Estimated by a model fitted to DFT

Within surrogate r2SCAN+rVV10, YSi<sub>2</sub>(101) (I4<sub>1</sub>/amd)/TiSi<sub>2</sub>(111) (Fddd) is found to have an ideal work of separation (W<sub>sep</sub>) of 2.03 J/m². Within surrogate r2SCAN+rVV10, I4/mcm Ta2Si(101) on Fm-3m HfN(100) is found to have an ideal work of separation (W<sub>sep</sub>) of 3.2 J/m².